Approximate values from a learned model for real and hypothetical materials

Within ML-r2SCAN, the neutral point defect V<sub>O</sub> in tetragonal WTi<sub>15</sub>Pb<sub>16</sub>O<sub>48</sub> in I4mm (μ_O at the O-rich limit) is found to have a formation energy of 4.94 eV. A neutral O vacancy in Na3Mn2TaO6 in Fddd (O-rich) was studied in ML-r²SCAN+U, where its formation energy equals 6.24 eV. The neutral point defect V<sub>S</sub> in monoclinic OsSbS in P2<sub>1</sub>/c (μ_S at the S-rich limit) was studied in ML-r²SCAN+rVV10, where its formation energy equals 4.55 eV. The neutral point defect v<sub>Mg</sub> in triclinic V<sub>13</sub>MgO<sub>18</sub> in P1 (μ_Mg at the Mg-rich limit) was studied in ML-r²SCAN+U, where its formation energy equals 3.39 eV. Within ML-r2SCAN, a neutral O vacancy in HfSiO4 in I41/a (O-rich) is found to have a formation energy of 6.41 eV. A neutral O vacancy in ScIn(BiO3)2 in R-3 (O-rich) was studied in ML-r2SCAN, where its formation energy equals 4.16 eV. A neutral S vacancy in Ag6Cd3SnGe2S12 in I-42m (S-rich) was studied in ML-r2SCAN, where its formation energy equals 1.55 eV. Within ML-r²SCAN+U, the neutral point defect V<sub>O</sub> in orthorhombic InMnCa<sub>2</sub>O<sub>5</sub> in Ima2 (μ_O at the O-rich limit) is found to have a formation energy of 3.37 eV. The neutral point defect V<sub>Ba</sub> in triclinic Ti<sub>2</sub>Ta<sub>2</sub>BaO<sub>6</sub> in P-1 (μ_Ba at the Ba-rich limit) was studied in ML-r2SCAN, where its formation energy equals 3.13 eV. Within ML-r2SCAN, the neutral point defect V<sub>O</sub> in monoclinic RuSrO<sub>5</sub> in P2<sub>1</sub>/c (μ_O at the O-rich limit) is found to have a formation energy of 0.13 eV. Within ML-r2SCAN, the neutral point defect V<sub>Ag</sub> in orthorhombic Ag<sub>2</sub>AuRb in Cmcm (μ_Ag at the Ag-rich limit) is found to have a formation energy of 0.38 eV. A neutral Cu vacancy in Mg3CrCu2 in Fd-3m (Cu-rich) was studied in ML-r2SCAN, where its formation energy equals 0.96 eV. A neutral Ag vacancy in NpAg2Se2 in I4/mmm (Ag-rich) was studied in ML-r²SCAN+rVV10, where its formation energy equals 0.04 eV. Within ML-r2SCAN, a neutral O vacancy in Mg5W6N9O4 in P1 (O-rich) is found to have a formation energy of 5.21 eV. A neutral Bi vacancy in Y6WBi2 in P-62m (Bi-rich) was studied in ML-r2SCAN, where its formation energy equals 3.98 eV. The neutral point defect V<sub>Pr</sub> in rhombohedral Mn<sub>2</sub>Pr<sub>3</sub>Sb<sub>3</sub>O<sub>14</sub> in R-3m (μ_Pr at the Pr-rich limit) was studied in ML-r²SCAN+U, where its formation energy equals 9.98 eV. The neutral point defect V<sub>La</sub> in orthorhombic MoLaGe in Pnma (μ_La at the La-rich limit) was studied in ML-r2SCAN, where its formation energy equals 2.93 eV. Within ML-r2SCAN, a neutral Si vacancy in Y2Cu3Si5 in P1 (Si-rich) is found to have a formation energy of 0.25 eV. The neutral point defect V<sub>Pt</sub> in orthorhombic PtZn<sub>2</sub>Sr in Cmcm (μ_Pt at the Pt-rich limit) was studied in ML-r2SCAN, where its formation energy equals 2.27 eV. Within ML-r2SCAN, a neutral O vacancy in Sc6O13 in Fmmm (O-rich) is found to have a formation energy of 0.13 eV. Within ML-r2SCAN, the neutral point defect V<sub>Ni</sub> in triclinic Zn<sub>4</sub>IrNi<sub>7</sub> in P-1 (μ_Ni at the Ni-rich limit) is found to have a formation energy of 0.87 eV. The neutral point defect V<sub>Ba</sub> in orthorhombic Ba<sub>4</sub>As<sub>2</sub>Se in Pbam (μ_Ba at the Ba-rich limit) was studied in ML-r2SCAN, where its formation energy equals 3.63 eV. Within ML-r2SCAN, a neutral Y vacancy in YRh2Bi in C2/m (Y-rich) is found to have a formation energy of 3.73 eV. Within ML-r2SCAN, the neutral point defect v<sub>Al</sub> in hexagonal Al<sub>3</sub>V<sub>2</sub>C in P6<sub>3</sub>/mmc (μ_Al at the Al-rich limit) is found to have a formation energy of 1.26 eV.